Approximate values: calculated results with some random noise added.

If approximate r2SCAN+rVV10 with HSE06 band edges is used for WS2 on ZrSe3, the resulting conduction band step from ZrSe₃ to WS₂ is about 0.89 eV.
The conduction band step from SnSe to SnS₂ obtained with approximate r2SCAN+rVV10 with HSE06 band edges for the SnS₂/SnSe vdW heterojunction (remark: unreliable, as it has next to no gap) is -1.4 eV.
Note on the PtSSe/HfSe₂ vdW heterojunction: conduction band step from HfSe₂ to PtSSe with approximate r2SCAN+rVV10 with HSE06 band edges is about 0.8 eV.
Q: What is the approximate r2SCAN+rVV10 with HSE06 band edges conduction band step from MoSeTe to WSeTe for the WSeTe/MoSeTe vdW heterojunction? A: -0.18 eV.
Method: approximate r2SCAN+rVV10 with HSE06 band edges; property: conduction band step from PtTeSe to PtTe₂; structure: PtTe2 on PtTeSe (remark: unreliable, as it has next to no gap); value: about 0.27 eV.
Modelling the MoSTe/WSeTe vdW heterojunction with approximate r2SCAN+rVV10 with HSE06 band edges, one finds that the conduction band step from WSeTe to MoSTe is -0.20 eV.
Note that the approximate r2SCAN+rVV10 with HSE06 band edges conduction band step from GaS to LaOCl for LaOCl on GaS is about 1.25 eV.
The short answer is that the approximate r2SCAN+rVV10 with HSE06 band edges conduction band step from HfSeS to Ca(OH)₂ for the Ca(OH)₂/HfSeS vdW heterojunction is about 4.03 eV.
If approximate r2SCAN+rVV10 with HSE06 band edges is used for the MoSe₂/GeH vdW heterojunction, the resulting conduction band step from GeH to MoSe₂ is about -0.70 eV.
